Estimates for ideal, clean interfaces

orthorhombic FeSe2(010) on an orthorhombic ScAlO3(100) substrate | ML-estimated r2SCAN+rVV10 | work of separation 1.06 J/m²
hexagonal YSi2(10-10) on a cubic KCl(100) substrate | ML-estimated r2SCAN+rVV10 (remark: this method failed a lab check: work of separation) | work of separation 0.23 J/m²
hexagonal Al5C3N(0001) on a cubic Ge(111) substrate | ML-estimated r2SCAN+rVV10 | work of separation 0.93 J/m²
hexagonal Os(0001) on a hexagonal CoSn(0001) substrate | ML-estimated r2SCAN+rVV10 | work of separation 5.51 J/m²
hexagonal Ti3SiC2(0001) on a trigonal HfTe2(0001) substrate | ML-estimated r2SCAN+rVV10 | work of separation 1.93 J/m²
cubic PrMg(110) on a rhombohedral CaCN2(11-20) substrate | ML-estimated r2SCAN+rVV10 (remark: this method failed a lab check: work of separation) | work of separation 0.91 J/m²
cubic YZn(111) on a rhombohedral Bi2Te3(0001) substrate | ML-estimated r2SCAN+rVV10 (remark: this method failed a lab check: work of separation) | work of separation 2.22 J/m²
cubic Mo3Si(100) on a cubic V3Ge(111) substrate | ML-estimated r2SCAN+rVV10 | work of separation 4.8 J/m²
tetragonal VNi3(101) on a cubic Ag(110) substrate | ML-estimated r2SCAN+rVV10 | work of separation 3.47 J/m²
cubic Na(111) on a cubic YPt3(111) substrate | ML-estimated r2SCAN+rVV10 | work of separation 1.65 J/m²
orthorhombic PtF4(010) on a rhombohedral InSe(0001) substrate | ML-estimated r2SCAN+rVV10 | work of separation 0.43 J/m²
cubic Au(110) on a tetragonal Sn(110) substrate | ML-estimated r2SCAN+rVV10 | work of separation 2.07 J/m²